Predictions of a model fitted to DFT.

BaSnF6(10-10) covered by V2Se9(110) / ML-r2SCAN+rVV10 with HSE06 band edges / hole barrier from V$_2$Se$_9$ into BaSnF$_6$ 5.42 eV
CoSi2 in Cmcm, Si and Co on each other's sites, charge: 0 / ML-DFT-r2SCAN / energy required to interchange two atoms on nearby lattice sites 2.82 eV
(10$\bar{1}$0) lithium chloride surface in P6$_3$mc / ML-DFT-r2SCAN / γ$_{surf}$ 0.27 J m⁻²
film of Ta$_2$B(001) [I4/mcm] on BaTiO$_3$(100) [P4mm] / ML-r2SCAN+rVV10 with HSE06 band edges (remark: this method failed a lab check) / n-type Schottky barrier height 0.21 eV